formula & space group & theory & estimated band-gap energy [eV] \\
\hline
BaLaGa2I8 & C2/m & ML-r2SCAN+rVV10 & 0.7 \\
K3HSe2O8 & C2/m, #12 & ML-DFT (r2SCAN) & 4.6 \\